Surrogate-model predictions

| Formula | Theory | Remark | Work of separation [J/m²] |
|---|---|---|---|
| C54-structured TiSi2(010) with a Na(110) overlayer | estimated r2SCAN+rVV10 | this method has passed no lab check, and failed one on pairs that react | 1.19 |
| orthorhombic CaZrO3(001)/tetragonal BaSrTi2O6(100) [perovskite (110)] interface | estimated r2SCAN+rVV10 | - | 2.67 |
| C2/m TaAs2(20-1) on Pm-3m NdHg(100) | estimated r2SCAN+rVV10 | - | 2.74 |
| hexagonal Nb3S4(11-20)/cubic CoGa(110) interface | estimated r2SCAN+rVV10 | - | 1.2 |
| rhombohedral CdCN2(01-12)/orthorhombic Ta3I7(001) interface | estimated r2SCAN+rVV10 | - | 0.23 |
| orthorhombic FeAl6(111)/α-Al(111) interface | estimated r2SCAN+rVV10 | - | 1.81 |
| orthorhombic BiTi8O7(010)/face-centered cubic Au(111) interface | estimated r2SCAN+rVV10 | - | 1.87 |
| cubic RbBr(100)/cubic BaS(100) interface | estimated r2SCAN+rVV10 | - | 0.26 |